Compound	Space group	Functional	Binding energy per atom relative to free atoms (SOC included) [eV per atom]
MgHg2Sr2Se5	I-4m2	ML-r2SCAN+rVV10	3.28
Rb7Hg4TlTe4	P-43m	ML-r2SCAN+rVV10	2.00
Gd<sub>10</sub>VIr<sub>6</sub>Pd<sub>2</sub>Ru<sub>4</sub>	Cmc2<sub>1</sub>, no. 36	ML-DFT-r2SCAN	5.67
Th<sub>4</sub>CuGe	I422, no. 97	ML-DFT-r2SCAN	5.28
Sr<sub>14</sub>La<sub>2</sub>Al<sub>12</sub>Sb	Cm, no. 8	ML-DFT-r2SCAN	3.04
Rh<sub>2</sub>TiSb	I4/mmm, no. 139	ML-DFT-r2SCAN	5.06
Ta5Cu3Sb2CN3	Pnma	ML-DFT-r2SCAN	6.11
Rb<sub>2</sub>CaSrSb<sub>2</sub>	P-4m2, no. 115	ML-r2SCAN+rVV10	2.84